{"formula": "Li3Mn4MoO12", "sg": "#204", "xc": "ML-r²SCAN+U", "C_abs/V of a small sphere in water (400–700 nm) [μm²/μm³]": 8.7}
{"formula": "La2PtSb4Si3", "sg": "#115", "xc": "ML-r2SCAN", "C_abs/V of a small sphere in water (400–700 nm) [μm²/μm³]": 13}
{"formula": "Ag3AlP2", "sg": "#6", "xc": "ML-r2SCAN", "C_abs/V of a small sphere in water (400–700 nm) [μm²/μm³]": 8.8}
{"formula": "AuFe2IrN", "sg": "#123", "xc": "ML-r2SCAN", "C_abs/V of a small sphere in water (400–700 nm) [μm²/μm³]": 13}
{"formula": "SrCo2In3", "sg": "Cmcm", "xc": "ML-r2SCAN", "C_abs/V of a small sphere in water (400–700 nm) [μm²/μm³]": 16}
{"formula": "Ba5Ni2Pd21Ti4", "sg": "#225", "xc": "ML-r2SCAN", "C_abs/V of a small sphere in water (400–700 nm) [μm²/μm³]": 13}
{"formula": "GaGeSb", "sg": "#14", "xc": "ML-r2SCAN", "C_abs/V of a small sphere in water (400–700 nm) [μm²/μm³]": 7.2}
{"formula": "TiTa5Si2", "sg": "R-3m", "xc": "ML-r2SCAN", "C_abs/V of a small sphere in water (400–700 nm) [μm²/μm³]": 12}
{"formula": "MgPd5Rh6", "sg": "Immm", "xc": "ML-r2SCAN", "C_abs/V of a small sphere in water (400–700 nm) [μm²/μm³]": 11}
{"formula": "LiAlSi", "sg": "P63/mmc", "xc": "ML-r2SCAN", "C_abs/V of a small sphere in water (400–700 nm) [μm²/μm³]": 5.5}
{"formula": "CoY8", "sg": "#189", "xc": "ML-r2SCAN", "C_abs/V of a small sphere in water (400–700 nm) [μm²/μm³]": 18}
{"formula": "Ta3Rh2Fe", "sg": "P4/mmm", "xc": "ML-r2SCAN", "C_abs/V of a small sphere in water (400–700 nm) [μm²/μm³]": 12}
{"formula": "Al4Ga2In3Ir2Pt4", "sg": "#123", "xc": "ML-r2SCAN", "C_abs/V of a small sphere in water (400–700 nm) [μm²/μm³]": 20}
{"formula": "HgNi4Ti3", "sg": "#123", "xc": "ML-r2SCAN", "C_abs/V of a small sphere in water (400–700 nm) [μm²/μm³]": 10}
{"formula": "Ba4Ga3HoMnPd4", "sg": "#160", "xc": "ML-r2SCAN", "C_abs/V of a small sphere in water (400–700 nm) [μm²/μm³]": 27}
{"formula": "NiZn3Zr12", "sg": "#139", "xc": "ML-r2SCAN", "C_abs/V of a small sphere in water (400–700 nm) [μm²/μm³]": 15}